Machine-learning estimates, not calculations

Within ML-predicted r2SCAN+rVV10, Fm-3m NdSb(100) on Pm-3m TbMg(111) is found to have an interface separation energy of 1.3 J/m^2.

trigonal GaPO4(0001) grown on rhombohedral KLaTe2(0001) was studied in ML-predicted r2SCAN+rVV10, where its interface separation energy equals 0.9 J/m^2.

Within ML-predicted r2SCAN+rVV10, Na(110) on C(110) (diamond structure) (remark: this method failed its lab check) is found to have a work of interfacial separation per unit area of 1.6 J/m^2.

Within ML-predicted r2SCAN+rVV10, Fm-3m Rh(111) on Pbcn W2C(010) is found to have an interface separation energy of 5.5 J/m^2.

Within ML-predicted r2SCAN+rVV10, hexagonal Sr(0001) grown on hexagonal PtSn(10-10) is found to have an interface separation energy of 1.9 J/m^2.

C40 TaGe2(10-10) grown on orthorhombic ZrTe5(010) was studied in ML-predicted r2SCAN+rVV10, where its interface separation energy equals 1.1 J/m^2.

I4/mmm SrGa4(112) on I4/mcm SrS2(001) was studied in ML-predicted r2SCAN+rVV10 (remark: this method failed a lab check: work of separation), where its interface separation energy equals 1.8 J/m^2.

Within ML-predicted r2SCAN+rVV10, rhombohedral B(01-12) grown on tetragonal Ba4As2O(001) is found to have an interface separation energy of 1.9 J/m^2.

Within ML-predicted r2SCAN+rVV10, stannite Cu2CdSnTe4(001) grown on cubic SrSe(100) is found to have an interface separation energy of 0.5 J/m^2.

Within ML-predicted r2SCAN+rVV10, Heusler Co2MnSn(100) grown on orthorhombic FeB(110) is found to have an interface separation energy of 4.5 J/m^2.

Within ML-predicted r2SCAN+rVV10, tetragonal TaO2(110) grown on tetragonal Pt3Ge(101) is found to have an interface separation energy of 1.7 J/m^2.

Within ML-predicted r2SCAN+rVV10, Mg(0001)/Pd2Si(0001) (Fe2P structure) (remark: this method has passed no lab check, and failed one on pairs that react) is found to have a work of interfacial separation per unit area of 2.4 J/m^2.

rutile RuO2(101) grown on AuCu3-type TmIn3(100) was studied in ML-predicted r2SCAN+rVV10, where its interface separation energy equals 3 J/m^2.

Within ML-predicted r2SCAN+rVV10, rhombohedral Bi(0001) grown on A-type Nd2O3(0001) (remark: this method failed a lab check: work of separation) is found to have an interface separation energy of 0.3 J/m^2.

Within ML-predicted r2SCAN+rVV10, anti-ThCr2Si2-type Gd2BiO2(101) grown on hexagonal Ta2AlC(0001) is found to have an interface separation energy of 2.6 J/m^2.

rock-salt InTe(111) grown on Heusler Co2FeSi(110) was studied in ML-predicted r2SCAN+rVV10, where its interface separation energy equals 1.6 J/m^2.

Within ML-predicted r2SCAN+rVV10, fcc Al(111) grown on trigonal CaMg2Bi2(10-11) (remark: this method failed a lab check: work of separation) is found to have an interface separation energy of 0.7 J/m^2.

Within ML-predicted r2SCAN+rVV10, Ta(110) on ZrC(110) (rock salt structure) (remark: this method has passed no lab check, and failed one on pairs that react) is found to have a work of interfacial separation per unit area of 4.9 J/m^2.

monoclinic In6S7(100) grown on orthorhombic LaAsTe(001) was studied in ML-predicted r2SCAN+rVV10, where its interface separation energy equals 0.8 J/m^2.

C15 YPt2(100) grown on hexagonal Nb4AlC3(0001) was studied in ML-predicted r2SCAN+rVV10, where its interface separation energy equals 4 J/m^2.

hexagonal CaAgP(10-10) grown on wurtz-stannite Cu2ZnSiS4(010) was studied in ML-predicted r2SCAN+rVV10, where its interface separation energy equals 0.9 J/m^2.

α-Ti3AlC2(0001) grown on β-Ta2N(0001) was studied in ML-predicted r2SCAN+rVV10, where its interface separation energy equals 6.2 J/m^2.

Within ML-predicted r2SCAN+rVV10, tetragonal Y2BiO2(001) grown on tetragonal RbN3(001) (remark: this method failed a lab check: work of separation) is found to have an interface separation energy of 0.8 J/m^2.

Within ML-predicted r2SCAN+rVV10, Fm-3m Pd(100) on Pnnm NiSb2(101) is found to have an interface separation energy of 3.1 J/m^2.

orthorhombic CaAg(001) grown on tetragonal SrHCl(001) was studied in ML-predicted r2SCAN+rVV10 (remark: this method failed a lab check: work of separation), where its interface separation energy equals 0.3 J/m^2.

Within ML-predicted r2SCAN+rVV10, Im-3m Ta(110) on Pmmn Ag3Sn(021) is found to have an interface separation energy of 2.9 J/m^2.

Within ML-predicted r2SCAN+rVV10, tetragonal Cu2ZnGeS4(001) grown on cubic BaF2(111) is found to have an interface separation energy of 0.4 J/m^2.

P6/mmm TiB2(10-11) on P63/mmc BN(0001) was studied in ML-predicted r2SCAN+rVV10 (remark: this method failed a lab check: work of separation), where its interface separation energy equals 0.4 J/m^2.

cubic GeTe(111) grown on wurtz-stannite Cu2MgSiS4(010) was studied in ML-predicted r2SCAN+rVV10, where its interface separation energy equals 0.4 J/m^2.

Within ML-predicted r2SCAN+rVV10, P-31c Ti6O(0001) on Fm-3m LaMg3(111) is found to have an interface separation energy of 2.7 J/m^2.

hexagonal Ti2InN(0001) grown on L12 VRh3(110) was studied in ML-predicted r2SCAN+rVV10, where its interface separation energy equals 5.5 J/m^2.

orthorhombic CuTe(001) grown on cubic MgAu(100) was studied in ML-predicted r2SCAN+rVV10, where its interface separation energy equals 1.2 J/m^2.